Read every value below as a machine-learned estimate of what the stated method would give, not as a calculation or measurement. Some random noise has been added.

The entry for the S2GaV cluster in silicon (remark: all defects neutral) records the ML-predicted HSE06 overall binding energy as about 6.7 eV.
For one F atom in an interstitial position immediately neighbouring Ba at a site normally held by Ge in Ge (Fd-3m), ML-predicted HSE06 gives the binding energy (energy released when two neutral defects form a neutral pair) as 1.8 eV.
Method: ML-predicted HSE06; property: attachment energy (one extra neutral interstitial joining a neutral cluster, positive if bound); structure: the complex formed when one Mo atom in an interstitial position joins a vacancy with one Zn on neighbouring lattice sites in Si (Fd-3m); value: 3.0 eV.
This section concerns a complex of Co occupying one Si site and substitutional Cr on the Ge site at nearest-neighbour separation in SiGe (F-43m), whose pair binding strength (energy by which the neutral pair lies below its separate neutral constituents) in ML-predicted HSE06 is 1.55 eV.
Checked the ML-predicted HSE06 defect binding energy (pair and separate parts all uncharged, positive means bound) for the Mn-on-Si substitution next to one Mn atom in an interstitial position in SiGe (F-43m) and got 2.5 eV.
Note that the ML-predicted HSE06 neutral binding energy (referenced to the two isolated neutral defects, positive if pairing is favoured) for the nearest-neighbour pair of Ta on a host lattice site and one Ag atom in an interstitial position in germanium is 1.0 eV.
According to ML-predicted HSE06, the binding energy of the added interstitial for the complex formed when one H atom in an interstitial position joins a monovacancy with three Mg substituted in its first shell in Si (Fd-3m) (remark: all defects neutral) equals 1.7 eV.
For Y at a site normally held by Ge directly beside the H-on-Ge substitution in SiGe, we find the ML-predicted HSE06 defect-pair binding energy (all species neutral, positive for attraction) to be about 2.7 eV.
The entry for the vacancy-centred BiV cluster in Si after capturing Ti at an interstitial site (remark: all defects neutral) records the ML-predicted HSE06 incremental interstitial binding energy as 2.7 eV.
The interstitial trapping energy for the complex formed when Na at an interstitial site joins a cluster of one N substituted next to a vacancy in Ge (Fd-3m) (remark: all defects neutral), according to ML-predicted HSE06, is 2.5 eV.
